At the ML-r2SCAN+U level, monoclinic barium neodymium manganese oxide (BaNd₂MnO₅) (C2/m) (temperature: 300 K) shows a κ-weighted median phonon speed of 2.49 km/s.
At the ML-r²SCAN level, monoclinic W₇Mn₈Sr₈NO₄₈ (P2₁/c) (temperature: 300 K) shows a κ-weighted median phonon speed of 2.38 km/s.
At the ML-r²SCAN level, cubic copper cobalt gallium sulfide (CuCo₄GaS₈) (F4̄3m) (temperature: 300 K) shows a κ-weighted median phonon speed of 3.44 km/s.
At the ML-r²SCAN level, Zn3MnS4 (P3m1) (at 300 K) shows a κ-weighted median phonon speed of 2.51 km/s.
According to ML-r²SCAN, tetragonal lithium copper tantalum telluride (LiCu₅Ta₂Te₈) (P4̄m2) (temperature: 300 K) has a κ-weighted median phonon speed of 1.49 km/s.
At the ML-r²SCAN level, monoclinic Zr₂O₉As₂ (C2/m) (temperature: 300 K) shows a κ-weighted median phonon speed of 2.74 km/s.
At the ML-r2SCAN+rVV10 level, Ga4Sb3P (P-43m) (at 300 K) shows a κ-weighted median phonon speed of 2.29 km/s.
At the ML-r²SCAN level, rhombohedral strontium terbium cobalt oxide (Sr₃TbCoO₆) (R3̄c) (temperature: 300 K) shows a κ-weighted median phonon speed of 3.08 km/s.
At the ML-r2SCAN+rVV10 level, orthorhombic magnesium aluminum indium sulfide (MgAl₃In₃S₁₀) (Cmc2₁) (temperature: 300 K) shows a κ-weighted median phonon speed of 2.35 km/s.
At the ML-r²SCAN level, LaSrSbO (P4/nmm) (at 300 K) shows a κ-weighted median phonon speed of 2.06 km/s.
At the ML-r²SCAN level, SrBa3Ge2 (Pmc21) (at 300 K) shows a κ-weighted median phonon speed of 1.40 km/s.
At the ML-r2SCAN+U level, rhombohedral copper niobium oxide (Cu₃Nb₇O₁₉) (R3̄c) (temperature: 300 K) shows a κ-weighted median phonon speed of 2.37 km/s.
According to ML-r2SCAN+rVV10, triclinic C₂₀H₂₅NO₅ (P1) (temperature: 300 K) has a κ-weighted median phonon speed of 2.29 km/s.
At the ML-r²SCAN level, monoclinic CdBr₂O₆ (C2/c) (temperature: 300 K) shows a κ-weighted median phonon speed of 1.74 km/s.
According to ML-r2SCAN+rVV10, monoclinic Cd₂HgTe₂Se (Cm) (temperature: 300 K) has a κ-weighted median phonon speed of 1.37 km/s.
At the ML-r²SCAN level, trigonal MgSbPO₆ (P3̄1c) (temperature: 300 K) shows a κ-weighted median phonon speed of 4.00 km/s.
According to ML-r²SCAN, LiSmP4O12 (C2/c) (at 300 K) has a κ-weighted median phonon speed of 2.89 km/s.
At the ML-r²SCAN level, monoclinic SnAgTeO₆ (C2/c) (temperature: 300 K) shows a κ-weighted median phonon speed of 2.50 km/s.
According to ML-r2SCAN+U, monoclinic strontium nickel copper oxide (Sr₂NiCuO₄) (P2/m) (temperature: 300 K) has a κ-weighted median phonon speed of 3.11 km/s.
According to ML-r²SCAN, trigonal SrSiPbO₆ (P3̄1c) (temperature: 300 K) has a κ-weighted median phonon speed of 2.64 km/s.
According to ML-r²SCAN, orthorhombic gadolinium iron oxide (GdFe₃O₆) (Pnma) (temperature: 300 K) has a κ-weighted median phonon speed of 3.19 km/s.
At the ML-r²SCAN level, monoclinic PbBaSiO₅ (C2/c) (temperature: 300 K) shows a κ-weighted median phonon speed of 2.25 km/s.
At the ML-r²SCAN level, monoclinic GeSeS (P2₁/c) (temperature: 300 K) shows a κ-weighted median phonon speed of 1.69 km/s.
According to ML-r²SCAN, triclinic CuNa₆B₄O₁₀ (P1̄) (temperature: 300 K) has a κ-weighted median phonon speed of 2.82 km/s.
At the ML-r2SCAN+U level, Li8MnO6 (P21/c) (at 300 K) shows a κ-weighted median phonon speed of 4.81 km/s.
At the ML-r²SCAN level, hexagonal CuBTeS (P6̄m2) (temperature: 300 K) shows a κ-weighted median phonon speed of 2.51 km/s.
At the ML-r²SCAN level, Cu2Cr3SbS8 (R-3m) (at 300 K) shows a κ-weighted median phonon speed of 2.99 km/s.
At the ML-r²SCAN level, monoclinic CaSr₃Si₂O₈ (C2/c) (temperature: 300 K) shows a κ-weighted median phonon speed of 2.53 km/s.
At the ML-r²SCAN level, monoclinic barium strontium magnesium hydride (Ba₃SrMg₄H₁₆) (Cm) (temperature: 300 K) shows a κ-weighted median phonon speed of 2.56 km/s.
At the ML-r²SCAN level, trigonal barium metatantalate (P3̄1m) (temperature: 300 K) shows a κ-weighted median phonon speed of 2.21 km/s.
At the ML-r²SCAN level, cubic magnesium mercury selenide (Mg₃HgSe₄) (P4̄3m) (temperature: 300 K) shows a κ-weighted median phonon speed of 1.80 km/s.
According to ML-r²SCAN, monoclinic potassium dihydrogen phosphate (P2₁/c) (temperature: 300 K) has a κ-weighted median phonon speed of 2.19 km/s.